orthorhombic K2Zn3S4 [Ibam, orthorhombic], temperature: 300 K by ML-r2SCAN -> lattice thermal conductivity along [001] 0.9 W/(m·K)
orthorhombic beryllium orthosilicate [Cmmm, orthorhombic], temperature: 300 K by ML-r2SCAN -> lattice thermal conductivity along [001] 93 W/(m·K)